At the ML-r2SCAN+rVV10 level, Y3In3HfTe8 (R-3m) shows a bulk/shear modulus ratio of 1.4.
At the ML-r2SCAN with HSE06 band edges level, the point defect In_Be in PbBe4TiO7 (P63mc) (at the defect's most favorable μ limit) (remark: further charges may be stable) shows a defect formation energy at the valence band maximum (q = +1) of -0.2 eV.
At the ML-DFT (r2SCAN) level, Ni7Ge8 (P2/m) shows a largest principal value of ω_p of 5.7 eV.
At the ML-r2SCAN+rVV10 level, BaCdCa2Sb2O (I4mm) (T = 300 K) shows a percentage contribution of tunneling to thermal conductivity of 4.
According to ML-r2SCAN and HSE06, BaGeOsO5 (C2/c) has an index of refraction of 2.4.
According to ML-r2SCAN+rVV10, La2ScNb3O12 (P2/m) has a density of states effective mass of holes of 5 m₀.
At the ML-DFT (r2SCAN) level, CeIn4B (P6/mmm) (remark: probably metallic, and in good metals electrons carry most of the heat) shows a glass limit of κ_lat of 0.55 W/m·K.
According to ML-r2SCAN+rVV10, BaHg2CdS4 (I-42m) has a pressure coefficient of the band gap dE_g/dP of 7 meV/GPa.
According to ML-DFT (r2SCAN), HgPdZr2O7 (C2/c) (T = 300 K) has a median group velocity v_g of the heat carriers of 2.5 km s⁻¹.
At the ML-r2SCAN+rVV10 level, HPdSb2 (P4/nmm) shows a reflectance R(λ_dip) of 53 %.
According to ML-DFT (r2SCAN), WSeCl (F-43m) has a density of states effective mass of holes of 18 m₀.
At the ML-DFT (r2SCAN) level, GdSb3 (Pm-3m) shows an interband contribution to ε_2 at 0.5 eV of 87.
According to ML-DFT (r2SCAN), Hf5PdZn4 (P4/mmm) has an interband contribution to ε_2 at 1.5 eV of 27.
According to ML-r2SCAN+rVV10, the R-3c Al2O3 (0001)/Fd-3m As2Sn2O7 (111) interface has a shortest nearest-neighbor distance across the interface of 1.8 Å.
According to ML-PBE0, of the electrons alone, at long wavelengths, Ba3Ge6O7(CN2)2N4 (P1) has an index of refraction of 1.8.
According to ML-r2SCAN+rVV10, Pr6Hg2AsTe3 (C2/m) has a bandwidth of hyperbolic dispersion of 0.00 eV.
At the ML-r2SCAN with spin–orbit coupling level, Sr6Fe5NiCl3O13 (I4mm) shows a r2SCAN E_g w/ SOC of 1.2 eV.
According to ML-DFT (r2SCAN), AuInCr4S8 (F-43m) has a vibrational Helmholtz free energy at 100 K of 41 meV atom⁻¹.
At the ML-r2SCAN shifted to the HSE06 gap level, RbBO2 (I-42d) shows an ideal solar conversion efficiency of a 0.5 micron thick PV cell without phonon-assisted absorption of 0 %.
At the ML-r2SCAN+rVV10 and r2SCAN level, BaSc2Cu2GeSe3S4 (P1) shows a polaronic binding energy of a hole of 42 meV.
At the ML-DFT (r2SCAN) level, MgSb2S4 (C2/m) (T = 300 K) shows a median group velocity v_g of the heat carriers of 2.1 km s⁻¹.
According to ML-DFT (r2SCAN), Ti12FeSn3 (Pmmm) has a net magnetization of 0.10 T.
According to ML-DFT (r2SCAN), TaNi7As2 (I4/mmm) has a spin-orbit-corrected cohesive energy E_coh of 4.7 eV atom⁻¹.
At the ML-DFT (r2SCAN) level, MnCuGa2 (P4/mmm) shows a largest principal value of ω_p of 6.5 eV.
According to ML-DFT (r2SCAN), Co3Fe2SiC (Cmcm) has a highest magnetic moment on any atom of 2.6 μ_B.
According to ML-DFT (r2SCAN), MgRhIn (I4mm) has a stiffness matrix element C13 of 81 GPa.
At the ML-DFT (r2SCAN) level, La4Ti6Pb3O22 (Fdd2) shows a splitting between the lowest and second-lowest conduction bands of 0.1 eV.
According to ML-r2SCAN+rVV10, Cu4BiOMn (Cmcm) has a bulk resistivity times mean free path along the axis where the product is largest of 36 ×10⁻¹⁶ Ω m².
At the ML-r2SCAN+U level, NaCoGe2O6 (P-31m) shows an estimated electronic band gap E_g with SOC included of 3.3 eV.
According to ML-r2SCAN+rVV10, Fr3AuO (P63/mmc) has an in-plane (ab) electron effective mass of 0.4 m₀.
At the ML-DFT (r2SCAN) level, AgPtIn (P-62m) shows a wavelength of the dip in reflectivity of 442 nm.
At the ML-DFT (r2SCAN) level, TlCrO4F (C2/m) shows a bulk/shear modulus ratio of 3.1.